Surrogate-model predictions

With ML-predicted r2SCAN+rVV10, we obtain for Tl(0001)/TaB(111) (CrB type) (remark: this method has passed no lab check, and failed one on pairs that react) an interface separation energy of 1.69 J/m^2.

Calculations on P63/mmc Hf(0001) on Cmcm YSi(001) with ML-predicted r2SCAN+rVV10 yield a work of separation per unit area of 2.78 J/m^2.

With ML-predicted r2SCAN+rVV10, we obtain for a film of Sc₂C(10-10) on Pt₂Ge(10-10) a work of separation per unit area of 3.73 J/m^2.

With ML-predicted r2SCAN+rVV10, we obtain for Fd-3m ScNi2(100) on P42/mnm SnO2(100) (remark: this method failed a lab check: work of separation) a work of separation per unit area of 3.91 J/m^2.